Properties predicted by machine learning

| Formula | Space group | System | Theory | Remark | Result |
|---|---|---|---|---|---|
| Ba3Ni2P4 | C2/m | (131) surface | ML-BEEF-vdW, on RPBE's structures | - | adsorption energy of O by BEEF-vdW -1.00 eV |
| monoclinic Ba₃Ge₂N₄ | C2/m | point defect Ge_N | ML-HSE06 hybrid DFT | further charges may be stable | transition level above valence band (+1/0) 0.43 eV |